Predictions of a model fitted to DFT for possibly hypothetical materials (not first-principles results):

With ML-r²SCAN+U, we obtain for BiLi2MnO14Ta4 in P1 an effective mass of a hole (m*h) of 7.8 m₀. Calculations on As2KPa in R-3m with ML-r²SCAN+rVV10 yield an effective mass of a hole (m*h) of 1.72 m₀.